However they are worded, all statements below give machine-learned estimates of the named method's results, not calculations or measurements. Some random noise has been added.

Our ML-estimated r2SCAN+rVV10 estimate of the relaxed film-substrate work of separation for the Pt (001)/SrF2 (111) interface after the addition of 2.6e14 atoms/cm² of O (remark: this method failed a lab check: a work of adhesion's change between two substrates) is 0.62 J/m².
With ML-estimated r2SCAN+rVV10, the relaxed work of separation (cost per unit area of detaching the film, with the impurity on the more favourable face) for Ag (111) on Hf-terminated HfB2 (0001) with C at 0.89 monolayer coverage where the two meet (remark: this method has passed no lab check, and failed one on pairs that react) is 1.56 J/m².
Using ML-estimated r²SCAN, we find that the relaxed adhesion energy (work per area to split the interface, minimized over which surface keeps the impurity) for the Pt (001)/IrO2 (110) junction incorporating H at an areal density of 13.0 nm^-2 (remark: not checked against measurements) is 0.5 J/m².
The table lists the ML-estimated r²SCAN relaxed work of separation for the Nb (110)-on-Nb2O5 (111) interface carrying 0.62 ML of Cr (remark: not checked against measurements) as 2.1 J/m².
If you need the interfacial work of separation (both surfaces relaxed, impurity retained by the one that binds it more strongly) for the Sb (0001)-on-Pd2Si (11-21) interface carrying O at a dose of 3.8e14 cm^-2 (remark: not checked against measurements), ML-estimated r²SCAN gives 0.55 J/m².
In this work, the relaxed work of adhesion for Cr (110) on VC (001) with 1.3e15 N atoms per square centimetre between them (remark: not checked against measurements) at the ML-estimated r²SCAN level is 0.84 J/m².
Applied to a film of Sn (100) on SrO (110) with 1 ML of S at the interface (remark: not checked against measurements), ML-estimated r²SCAN gives the separation energy per unit area (after relaxation, impurity kept on the side that minimizes the energy) as 0.89 J/m².
What does ML-estimated r2SCAN+rVV10 give for the relaxed separation energy per unit area of PtCoO2 (01-12) covered first with 10.4 H atoms per square nanometre and then with Ag (111) (remark: this method has passed no lab check, and failed one on pairs that react)? 1.26 J/m².
System: Pt (001) deposited over 3.0e14 atoms/cm² of Cl on IrO2 (110) (remark: not checked against measurements); functional: ML-estimated r²SCAN; film-substrate work of separation (including relaxation, with the impurity remaining on the surface where it is more stable): about 1.1 J/m².
Based on ML-estimated r2SCAN+rVV10, the relaxed separation energy per unit area for Fe (110) in contact with SrF2 (111) across an interface containing F impurities at 5.8e14 cm⁻² (remark: this method failed a lab check: a work of adhesion's change between two substrates) is estimated at 0.48 J/m².
In this work, the separation energy per unit area (after relaxation, impurity kept on the side that minimizes the energy) for baddeleyite-structured HfO2 (-111) coated with TiAl (101), with S at an areal density of 13.7 nm^-2 at the boundary (remark: not checked against measurements) at the ML-estimated r²SCAN level is about 0.1 J/m².
The ML-estimated r2SCAN+rVV10 value of the relaxed interfacial work of separation for TiO2-terminated BaTiO3 (001) coated with Nb (110), with H at 4.2 atoms per nm² at the boundary (remark: this method failed a lab check: a work of adhesion's change between two substrates) is 2.8 J/m².
Turning to SnO2 (110) coated with Au (111), with 3.5e14 atoms/cm² of N at the boundary (remark: this method failed a lab check: a work of adhesion's change between two substrates), the ML-estimated r2SCAN+rVV10 relaxed film-substrate work of separation amounts to 0.62 J/m².
Evaluating the work of separation for an overlayer of Mo (110) on β-gallia-structured Ga2O3 (100) with N at 7.1 atoms per nm² at the buried interface (remark: not checked against measurements) with ML-estimated r²SCAN gives about 0.5 J/m².
For a layer of Ag (111) on a substrate of MoO2 (010) with 1.9 atoms/nm² of F sandwiched between them (remark: not checked against measurements), the film-substrate work of separation (including relaxation, with the impurity remaining on the surface where it is more stable) at the ML-estimated r²SCAN level of theory is about 0.7 J/m².
With the ML-estimated r2SCAN+rVV10 functional, the interfacial work of separation for the Zn (0001)-on-TaB (111) interface carrying B at an areal density of 12.3 nm^-2 (remark: this method has passed no lab check, and failed one on pairs that react) works out to 1.6 J/m².
